| Formula | Symmetry | System | Functional | Result |
|---|---|---|---|---|
| RbTlB2Br8 | P212121 | - | ML-r²SCAN+rVV10 | effective hole mass 5 m_0 |
| RbLiGeSe2 | Pca2_1, no. 29 | - | ML-r²SCAN+rVV10 | effective hole mass 1.4 m_0 |
| Ag3Os3O4F10 | Pc | - | ML-r2SCAN | effective hole mass 7 m_0 |
| CdS2 | Pa-3, no. 205 | - | ML-r2SCAN | effective hole mass 0.5 m_0 |
| PrHfAlO3F4 | P2_1, no. 4 | - | ML-r2SCAN | effective hole mass 4 m_0 |
| Sr2Al2Hf2O9 | Cmcm, no. 63 | - | ML-r2SCAN | effective hole mass 3.0 m_0 |
| Na4Ni(P2O7)F2 | Imma, no. 74 | - | ML-r²SCAN+U | effective hole mass 7 m_0 |
| Ba3Ta2Co4O14 | P63mc | - | ML-r²SCAN+U | effective hole mass 13 m_0 |
| Hg3SbSe4Cl | P6_3mc, no. 186 | - | ML-r2SCAN | effective hole mass 1.4 m_0 |
| Na2Co3(SO4)3(OH)2·2H2O | Cmc2_1, no. 36 | - | ML-r²SCAN+U | effective hole mass 15 m_0 |
| CuMg(SO4)2 | Pnnm, no. 58 | - | ML-r2SCAN | effective hole mass 5 m_0 |
| CaPbO3 | R-3 | - | ML-r2SCAN | effective hole mass 5 m_0 |
| Na3ErBr6 | P2_1/c, no. 14 | - | ML-r²SCAN+rVV10 | effective hole mass 3 m_0 |
| Ba4Ca3Dy8CoO20 | Pca2_1, no. 29 | - | ML-r²SCAN+U | effective hole mass 20 m_0 |
| WMoS2Se2 | Amm2, no. 38 | - | ML-r²SCAN+rVV10 | effective hole mass 1.0 m_0 |
| MgRuF6 | P312, no. 149 | - | ML-r2SCAN | effective hole mass 23 m_0 |
| CeVI6 | P-31m, no. 162 | - | ML-r²SCAN+U+rVV10 | effective hole mass 5 m_0 |
| Cs2ZrMo3O12 | C2/c | - | ML-r2SCAN | effective hole mass 11 m_0 |
| Fe4Ti3O12 | P1, no. 1 | - | ML-r2SCAN | effective hole mass 7 m_0 |
| Sr24Al7PN22 | Cmce | - | ML-r²SCAN+rVV10 | effective hole mass 4 m_0 |
| Ba2GeSe2Br2 | Ama2, no. 40 | carriers: holes | ML-HSE06 with spin-orbit coupling where it matters, averaged at 300 K, over all directions | HSE06 mean hole effective mass mh* 1.1 m_0 |
| Sr2GaSbO6 | Fm-3m, no. 225 | - | ML-r2SCAN | effective hole mass 1.8 m_0 |
| Y4MnOS6 | P6_3mc, no. 186 | - | ML-r2SCAN | effective hole mass 2.5 m_0 |
| Co3PbF8 | Pnn2, no. 34 | - | ML-r2SCAN | effective hole mass 21 m_0 |